According to ML-r2SCAN with HSE06 band edges, arsenic-site carbon in Cd$_{2}$As$_{2}$O$_{7}$ (cadmium diarsenate) (space group C2/c) (in the growth that favours it most) (remark: further charges may be stable) has a formation energy with Fermi level in mid gap of 2.44 eV.
According to ML-r2SCAN+rVV10 with HSE06 band edges, F on S's site in Zn4(P2S6)3 (space group C2/m) (in the growth that favours it most) (remark: further charges may be stable) has a formation energy with Fermi level in mid gap of 1.20 eV.